Surrogate-model predictions

crystal, symmetry, system, theory, remark, result
C, Fd-3m, interstitial Cu atom with P occupying one C site as its nearest neighbour, ML-estimated HSE06, shallow levels aren't counted, 0/-1 ionization level above the VBM 5.15 eV
α-quartz SiO2, P3221, P-on-Si substitution in the first coordination shell of an extra Li atom between lattice sites, estimated HSE06, -, binding energy (positive if they attract) (Fermi level at the valence band's top) -1.33 eV
quartz-type GeO2, -, P on Ge's site next to interstitial Mn, ML-HSE06, -, binding energy (positive if they attract) (Fermi level at mid-gap) -0.6 eV
HfZrO4, Pc, "H_i-Hf_i complex, an ordered alloy", ML-estimated HSE06, shallow levels aren't counted, transition level above valence band (-1/-2) 5.17 eV
monoclinic HfO2, -, complex of Cd on the Hf site and a W atom occupying a Hf site, estimated HSE06, shallow levels aren't counted, transition level above valence band (+1/0) 0.72 eV
3C-SiC, -, first-neighbour pair formed by a single Be atom replacing Si and Bi on the Si sublattice, ML-predicted HSE06, -, binding energy (positive if they attract) (Be_Si(-1) + Bi_Si(+1) → Be_Si–Bi_Si(0)) 0.69 eV
anatase TiO2, -, nearest-neighbor pair of an Y_Ti substitution and phosphorus at an oxygen site, estimated HSE06, -, "complex binding energy, P_O(-1) + Y_Ti(-1) → P_O–Y_Ti(-2) -0.38 eV"
α-Al2O3, R-3c, Ca on Al's site next to Na on Al's site, ML-HSE06, -, reaction energy gain for Ca_Al(-1) + Na_Al(-1) → Ca_Al–Na_Al(-2) 0.2 eV
CuAu-I ordered InGaAs2, P-4m2, "Fe_In substitutional defect next to the C_As substitutional defect, an ordered alloy", ML-estimated HSE06, -, defect-pair binding energy for C_As(-1) + Fe_In(0) + h⁺ → C_As–Fe_In(0) -0.04 eV
zinc-blende InP, -, nearest-neighbor pair of Si replacing an In atom and As replacing an In atom, ML-estimated HSE06, shallow levels aren't counted, position of the +2/+1 level above the VBM 0.54 eV
BN, F-43m, Cl on N's site next to interstitial F, estimated HSE06, shallow levels aren't counted, +1/-1 thermodynamic level (from VBM) 5.55 eV
zinc-blende ZnSe, -, nearest-neighbor pair of a C_i interstitial and F on the Se site, ML-estimated HSE06, -, reaction energy gain for F_Se(+1) + C_i(-1) → F_Se–C_i(0) 1.75 eV
bulk 2H-MoS2, -, substitutional Hf on the Mo site as a nearest neighbour of substitutional Se on the S site, surrogate HSE06, -, neutral binding energy 0.06 eV
zinc-blende SiGe, F-43m, "Y at a Ge site beside substitutional C on the Si sublattice, an ordered alloy", ML-HSE06, -, association energy for C_Si(0) + Y_Ge(-1) → C_Si–Y_Ge(-1) 0.87 eV
litharge-type SnO, -, 0 state of Ge_i, ML-HSE06, -, rate-limiting migration barrier 0.78 eV
monoclinic ZrO2, P21/c, interstitial lithium next to an oxygen interstitial, ML-HSE06, shallow levels aren't counted, thermodynamic charge transition level (+1/-1) from the valence band 2.15 eV